Values estimated by a neural network for materials that may not exist (not calculations).

* La3Pt3Cu8 (C2/m, no. 12): ML-r²SCAN E_coh per atom 4.8 eV per atom
* Fr3Ag2I7 (I4/mmm): ML-r²SCAN+rVV10 E_coh per atom 2.6 eV per atom